These calculated values have been blurred a little, so none is exact.

We consider interstitial silver diffusion in β-Ga2O3 (+1 charge state), for which the approximate r²SCAN upper limit on E_mig for 3D diffusion is 2.3 eV.
The upper limit on E_mig for 3D diffusion obtained with approximate r²SCAN for oxygen-vacancy-assisted migration of oxygen-site nitrogen in β-Ga2O3 (+1 charge state) is about 3.1 eV.
Modelling interstitial helium diffusion in α-quartz SiO2 (neutral) with approximate r²SCAN, one finds that the upper limit on E_mig for 3D diffusion is 0.65 eV.
Applied to F migration by the interstitial mechanism in InGaAs2 (P-4m2, ordered zinc-blende, charge -1) (remark: The lowest form's or the saddle's largest moves, in the smaller cell and then in HSE06, add up to over 0.8 Å, so HSE06's value is less sure), approximate r²SCAN gives the upper limit on E_mig for 3D diffusion as 1.27 eV.
Question: For silicon-vacancy-assisted migration of silicon-site arsenic in 4H-SiC (-2 charge state, unpaired electrons: 1), what is the upper limit on E_mig for 3D diffusion in approximate r²SCAN? Answer: about 3.66 eV.
For reference, the approximate r²SCAN upper limit on E_mig for 3D diffusion for interstitial indium diffusion in monoclinic HfO2 (+1 charge state) is about 1.93 eV.
